Machine-learning estimates, not calculations

compound	functional	remark	work of separation [J/m²]
Ru(0001) on CoSi(110) (FeSi structure)	surrogate r²SCAN+rVV10	this method has passed no lab check, and failed one on pairs that react	4.09
Fd-3m YIr2(100) on Fd-3m MgSc2S4(100)	surrogate r²SCAN+rVV10	this method failed a lab check: work of separation	2.39
film of Os(10-10) on ZnPdF6(0001)	surrogate r²SCAN+rVV10	this method failed a lab check: work of separation	2.9
film of W2B(001) on CoB(210)	surrogate r²SCAN+rVV10	-	5.66
film of CaH2(011) on Sm2O2Se(01-11)	surrogate r²SCAN+rVV10	-	0.97
film of Nb3Ge(100) on FeS2(100)	surrogate r²SCAN+rVV10	this method failed a lab check: work of separation	3.46
R-3m Sb(0001) on F-43m BP(111)B	surrogate r²SCAN+rVV10	this method failed a lab check: work of separation	0.63
film of RbCaF3(100) on MgSe2(110)	surrogate r²SCAN+rVV10	-	0.73
film of Mo2B(101) on Nb3Te(111)	surrogate r²SCAN+rVV10	-	4.77
Cmcm SnSe(010) on Fm-3m MgO(100)	surrogate r²SCAN+rVV10	-	0.51
film of Th(111) on NiSi(111)	surrogate r²SCAN+rVV10	-	3.67
Fm-3m ThSe(100) on Pm-3m LaPb3(110)	surrogate r²SCAN+rVV10	-	1
P4/mmm CuAu(110) on P63/mcm Zr5Si3(10-10)	surrogate r²SCAN+rVV10	-	3.48
film of NdSe(100) on TiSi2(001) [Cmcm]	surrogate r²SCAN+rVV10	-	1.53
CuAu(101)–RuB2(110) interface	surrogate r²SCAN+rVV10	this method has passed no lab check, and failed one on pairs that react	2.93
Sn(100)–BaWO4(001) interface	surrogate r²SCAN+rVV10	this method failed a lab check: a work of adhesion's change between two substrates	0.33